Properties predicted by machine learning for known or invented materials:

## MgPdBi2 (Pm), neutral Bi vacancy, Bi-rich
ML-r2SCAN meta-GGA results
defect formation energy: 0.80 eV